Surrogate-model predictions for real and hypothetical materials.

Q: What does ML-DFT-r2SCAN give for Li2ZnSiO4 (Pmn21) (at 300 K)?
A: The isotopically pure κ_ph is 15 W/(m·K).

Task: estimate the ML-DFT-r2SCAN result for Ag5Nd4Si4O16Cl (I-4) (at 300 K).
Answer: isotopically pure κ_ph 1.0 W/(m·K)

Task: estimate the ML-DFT-r2SCAN result for Y₆CrGe₂O₁₄ (P1, No. 1) (calculated at 300 K).
Answer: isotopically pure κ_ph 3 W/(m·K)

Q: What does ML-DFT-r2SCAN give for C₂₄H₁₂F₈I₂N₆O₂ (P-1, No. 2) (calculated at 300 K)?
A: The isotopically pure κ_ph is 1.4 W/(m·K).

Q: What does ML-DFT-r2SCAN give for Er₄Te₄ClO₁₂F₃ (Cc, No. 9) (calculated at 300 K)?
A: The isotopically pure κ_ph is 1.3 W/(m·K).

Task: estimate the ML-r²SCAN+U+rVV10 result for Mn4Ni4I3Cl13 (P-31c) (at 300 K).
Answer: isotopically pure κ_ph 1.8 W/(m·K)

Q: What does ML-DFT-r2SCAN give for Tl₂Ni₃S₄ (Fmmm, No. 69) (calculated at 300 K)?
A: The isotopically pure κ_ph is 1.0 W/(m·K).

Task: estimate the ML-DFT-r2SCAN result for Mg₄Cr₉In₄Te₂₂W₃ (P-1, No. 2).
Answer: mean κ_lat at 300 K with no phonon–isotope scattering (r2SCAN phonon BTE) 1.2 W/(m·K)

Q: What does ML-DFT-r2SCAN give for CsSmHP₃O₁₀ (P-1, No. 2) (calculated at 300 K)?
A: The isotopically pure κ_ph is 1.2 W/(m·K).

Q: What does ML-DFT-r2SCAN give for Li₂SnS₃ (Cmc2₁, No. 36)?
A: The mean κ_lat at 300 K with no phonon–isotope scattering (r2SCAN phonon BTE) is 6 W/(m·K).

Q: What does ML-DFT-r2SCAN give for CoMo₂S₄ (C2/c, No. 15) (calculated at 300 K)?
A: The isotopically pure κ_ph is 7 W/(m·K).

Task: estimate the ML-r²SCAN+rVV10 result for BaPdS (P2₁3, No. 198).
Answer: mean κ_lat at 300 K with no phonon–isotope scattering (r2SCAN phonon BTE) 1.6 W/(m·K)